Estimated by a model fitted to DFT

Compound; Space group; System; Method; Result
monoclinic Ga2O3; -; aluminum–manganese defect pair (AlGa–MnGa); surrogate HSE06; pair binding energy (positive if bound) for Al_Ga⁰ + Mn_Ga⁺² -> (Al_Ga–Mn_Ga)⁺² -0.02 eV
wurtzite ZnO; P6_3mc; chlorine–tantalum defect pair (ClO–TaZn); ML-estimated HSE06; pair binding energy (positive if bound) for Cl_O⁺¹ + Ta_Zn⁺² -> (Cl_O–Ta_Zn)⁺³ -1.27 eV
4H-SiC; P6_3mc; magnesium–platinum defect pair (MgSi–PtC); ML-predicted HSE06; pair binding energy (positive if bound) for neutral defects 3.72 eV
rutile (TiO2); -; indium–hydrogen defect pair (In_Ti–H_i); ML-predicted HSE06; pair binding energy (positive if bound) for In_Ti⁰ + H_i⁺¹ -> (In_Ti–H_i)⁺¹ 0.05 eV
quartz-type GeO2; -; aluminum–zinc defect pair (AlGe–ZnGe); ML-predicted HSE06; pair binding energy (positive if bound) for Fermi energy at mid-gap -0.35 eV
InGaZnO4; P2/m; Lu on In's site next to N on O's site, an ordered alloy; ML-predicted HSE06; pair binding energy (positive if bound) for Lu_In⁰ + N_O⁻¹ -> (Lu_In–N_O)⁻¹ -0.16 eV
alpha-quartz SiO2; P3_221; barium–vacancy defect pair (BaSi–VSi); estimated HSE06; pair binding energy (positive if bound) for Ba_Si⁻² + V_Si⁻⁴ -> (Ba_Si–V_Si)⁻⁶ -1.53 eV
diamond cubic Si; Fd-3m; copper interstitial complexed with the vanadium interstitial; estimated HSE06; pair binding energy (positive if bound) for Fermi energy at the conduction band edge 0.93 eV
m-HfO2; -; lithium–nitrogen defect pair (Li_i–N_i); ML-estimated HSE06; pair binding energy (positive if bound) for neutral defects 3.49 eV
rhombohedral AlLaO3; -; oxygen–selenium defect pair (OLa–SeO); ML-estimated HSE06; pair binding energy (positive if bound) for O_La⁻⁴ + Se_O⁰ -> (O_La–Se_O)⁻⁴ 1.62 eV
θ-Al2O3; C2/m; vacancy–iron defect pair (V_Al–Fe_i); surrogate HSE06; pair binding energy (positive if bound) for Fermi energy at mid-gap 3.24 eV
cubic diamond (C); -; nitrogen–nitrogen defect pair (N_C–N_i); ML-estimated HSE06; pair binding energy (positive if bound) for Fermi energy at the conduction band edge 1.94 eV
β-Si3N4; -; silver–silicon defect pair (AgSi–SiN); estimated HSE06; pair binding energy (positive if bound) for Ag_Si⁺¹ + Si_N⁺² -> (Ag_Si–Si_N)⁺³ 6.79 eV
hexagonal La2O3; P-3m1; carbon–phosphorus defect pair (CLa–PO); ML-HSE06; pair binding energy (positive if bound) for C_La⁺¹ + P_O⁺⁵ -> (C_La–P_O)⁺⁶ 2.41 eV
cubic Sc2O3; Ia-3; Hf on Sc's site next to Zr on Sc's site; estimated HSE06; pair binding energy (positive if bound) for Hf_Sc⁰ + Zr_Sc⁻¹ -> (Hf_Sc–Zr_Sc)⁻¹ 0.41 eV
cubic Y2O3; -; carbon–potassium defect pair (CY–KY); estimated HSE06; pair binding energy (positive if bound) for neutral defects 5.01 eV
monoclinic ZrO2; -; scandium–nickel defect pair (Sc_Zr–Ni_i); surrogate HSE06; pair binding energy (positive if bound) for Fermi energy at the conduction band edge 0.05 eV
HfZrO4; Pc; Si on Hf's site next to Zn on Zr's site, an ordered alloy; estimated HSE06; pair binding energy (positive if bound) for Si_Hf⁺¹ + Zn_Zr⁻¹ -> (Si_Hf–Zn_Zr)⁰ 1.01 eV
BN; F-43m; Be on B's site next to Zr on B's site; estimated HSE06; pair binding energy (positive if bound) for Fermi energy at the conduction band edge -0.31 eV
cubic In2O3; -; phosphorus–chromium defect pair (P_In–Cr_i); estimated HSE06; pair binding energy (positive if bound) for P_In⁰ + Cr_i⁺¹ -> (P_In–Cr_i)⁺¹ 1.63 eV
zinc-blende SiGe; F-43m; Ag on Ge's site next to Ga on Si's site, an ordered alloy; surrogate HSE06; pair binding energy (positive if bound) for Ag_Ge⁰ + Ga_Si⁻¹ -> (Ag_Ge–Ga_Si)⁻¹ 0.33 eV
CuAu-type GaInAs2; -; iron–nickel defect pair (FeGa–NiGa), atomically ordered alloy; ML-estimated HSE06; pair binding energy (positive if bound) for Fe_Ga⁻¹ + Ni_Ga⁻¹ -> (Fe_Ga–Ni_Ga)⁻² -0.25 eV
Ge-I; -; carbon–nitrogen defect pair (C_Ge–N_i); ML-HSE06; pair binding energy (positive if bound) for Fermi energy at the valence band edge 0.94 eV
cubic CaF2; Fm-3m; barium–sulfur defect pair (BaCa–SF); ML-predicted HSE06; pair binding energy (positive if bound) for Ba_Ca⁰ + S_F⁺³ -> (Ba_Ca–S_F)⁺³ 0.77 eV